{"formula": "triclinic RbTaAlSe5S2", "sg": "P1, No. 1", "case": "absolute temperature 300 K", "xc": "ML-r2SCAN+rVV10", "phonon frequency at which cumulative κ_lat reaches 90% of the total [cm^-1]": 103}
{"formula": "cubic Ca3NF3", "sg": "Pm-3m, No. 221", "case": "absolute temperature 300 K", "xc": "ML-r2SCAN", "phonon frequency at which cumulative κ_lat reaches 90% of the total [cm^-1]": 230}